Wherever a method is named below, the value is a machine-learned estimate of what it would give, not a calculation or measurement. Some random noise has been added.

Property: pair binding energy (energy cost of separating the pair) for neutral pair from neutral constituents; system: a Ru–C defect pair (Ru_Hf–C_Si) in tetragonal HfSiO4 (I4_1/amd); ML-estimated HSE value: 1.1 eV.
Entry for a V$_{\mathrm{Te}}$-Co$_{\mathrm{i}}$ pair in ZnTe: ML-estimated HSE complex binding energy (neutral defects, positive if bound) = 1.7 eV.
The ML-estimated HSE prediction for the association energy for neutral pair from neutral constituents (positive if bound) of a defect pair of interstitial iron and an oxygen-site vacancy in α-tin monoxide is 0.0 eV.
The ML-estimated HSE functional places the complex binding energy (positive means attraction) for neutral pair from neutral constituents for a magnesium–niobium defect pair (MgGa–NbGa) in zinc-blende gallium monophosphide at about 2.2 eV.
Here the E_bind for neutral pair from neutral constituents (energy cost of separating the pair) for the B_Hf–V_Hf pair in monoclinic hafnium oxide (P21/c) is given by ML-estimated HSE as 0.02 eV.
